Machine-learning estimates, not calculations

1. La₂BiO₂(101) [I4/mmm]/CaBr₂(100) [Pnnm]: ML-estimated r²SCAN+rVV10 (remark: this method failed a lab check: work of separation) work of separation 0.64 J m⁻²
2. Ibam SiS2(110) on Fm-3m BaO(100): ML-estimated r²SCAN+rVV10 work of separation 0.23 J m⁻²
3. YTaO₄(001) [P2/c]/SrMnO₃(100) [Pm3̄m]: ML-estimated r²SCAN+rVV10 work of separation 2.26 J m⁻²
4. Pnma NaMgF3(010) on P-4m2 Si3Ge(110) [diamond structure (100)]: ML-estimated r²SCAN+rVV10 work of separation 0.66 J m⁻²
5. Co(0001) in contact with OsO₂(110): ML-estimated r²SCAN+rVV10 (remark: this method has passed no lab check, and failed one on pairs that react) work of separation 2.56 J m⁻²
6. Co₂FeSi(110) [Fm3̄m]/W(111) [Im3̄m]: ML-estimated r²SCAN+rVV10 work of separation 5.22 J m⁻²
7. Cmcm FeAl6(111) on Im-3m W(110): ML-estimated r²SCAN+rVV10 work of separation 4.13 J m⁻²
8. P6/mmm YCu5(0001) on Fm-3m SnTe(110): ML-estimated r²SCAN+rVV10 (remark: this method failed a lab check: work of separation) work of separation 1.56 J m⁻²
9. TiSi(110) [Pnma]/CrSb(0001) [P6₃/mmc]: ML-estimated r²SCAN+rVV10 work of separation 2.37 J m⁻²
10. Pr₂O₂Se(0001) [P3̄m1]/GdGaO₃(110) [Pnma]: ML-estimated r²SCAN+rVV10 work of separation 1.47 J m⁻²
11. TaN(112̄0) [P6̄m2]/Gd₂BiO₂(001) [I4/mmm]: ML-estimated r²SCAN+rVV10 work of separation 2.8 J m⁻²
12. CaAg(001) [Cmcm]/BiAlO₃(112̄0) [R3c]: ML-estimated r²SCAN+rVV10 (remark: this method failed a lab check: work of separation) work of separation 2.54 J m⁻²
13. Rh(001) in contact with diamond-structured C(110): ML-estimated r²SCAN+rVV10 (remark: this method failed its lab check) work of separation 5.17 J m⁻²
14. RuAl(110) in contact with Ti-ended Ti₃SiC₂(0001): ML-estimated r²SCAN+rVV10 (remark: this method has passed no lab check, and failed one on pairs that react) work of separation 4.92 J m⁻²
15. BaHfN₂(001) [P4/nmm]/Al₂O₃(100) [C2/m]: ML-estimated r²SCAN+rVV10 work of separation 0.71 J m⁻²
16. AuSn(0001) [P6₃/mmc]/TaNi₂(110) [I4/mmm]: ML-estimated r²SCAN+rVV10 work of separation 2.55 J m⁻²
17. RuAl(100) [Pm3̄m]/Co₂AlSi₂(0001) [P3̄m1]: ML-estimated r²SCAN+rVV10 work of separation 5.36 J m⁻²
18. I-4 ZnAl2Te4(100) on Pbam PbZrO3(001): ML-estimated r²SCAN+rVV10 work of separation 0.33 J m⁻²
19. NiSi(011) [Pnma]/SrZn₂As₂(101̄1) [P3̄m1]: ML-estimated r²SCAN+rVV10 (remark: this method failed a lab check: work of separation) work of separation 1.41 J m⁻²
20. TmIn₃(111) [Pm3̄m]/SrGa₄O₇(100) [C2/c]: ML-estimated r²SCAN+rVV10 (remark: this method failed a lab check: work of separation) work of separation 1.96 J m⁻²
21. Y₆WO₁₂(101̄1) [R3̄]/Rb₂PtS₂(011) [Immm]: ML-estimated r²SCAN+rVV10 work of separation 1.04 J m⁻²
22. R-3m RbHoSe2(0001) on Fm-3m MgO(100): ML-estimated r²SCAN+rVV10 work of separation 0.18 J m⁻²
23. Pb(001) in contact with ReB₂(112̄0): ML-estimated r²SCAN+rVV10 (remark: this method has passed no lab check, and failed one on pairs that react) work of separation 1.98 J m⁻²
24. Ba(110) in contact with YVO₄(110): ML-estimated r²SCAN+rVV10 (remark: this method failed a lab check: a work of adhesion's change between two substrates) work of separation 1.09 J m⁻²
25. TaB(010) [Cmcm]/ScNbO₄(010) [P2/c]: ML-estimated r²SCAN+rVV10 (remark: this method failed a lab check: work of separation) work of separation 2.6 J m⁻²
26. TbAs(100) [Fm3̄m]/ErSb(100) [Fm3̄m]: ML-estimated r²SCAN+rVV10 work of separation 0.97 J m⁻²
27. Fddd TiSi2(001) on P-4m2 AlInP2(100) [zincblende (110)]: ML-estimated r²SCAN+rVV10 (remark: this method failed a lab check: work of separation) work of separation 1.55 J m⁻²
28. ScAl₃(110) [Pm3̄m]/TlI(111) [Cmcm]: ML-estimated r²SCAN+rVV10 (remark: this method failed a lab check: work of separation) work of separation 0.95 J m⁻²
29. P63/mmc Zn(0001) on P63mc BeO(11-20): ML-estimated r²SCAN+rVV10 (remark: this method failed a lab check: work of separation) work of separation 0.39 J m⁻²
30. Zr₂Si(001) [I4/mcm]/Co₂AlSi₂(0001) [P3̄m1]: ML-estimated r²SCAN+rVV10 work of separation 4.09 J m⁻²
31. Im-3m Li(111) on Im-3m Ta(110): ML-estimated r²SCAN+rVV10 work of separation 2.05 J m⁻²
32. Im-3m Fe(100) on F-43m GaAs(100): ML-estimated r²SCAN+rVV10 (remark: this method failed a lab check: work of separation) work of separation 2.6 J m⁻²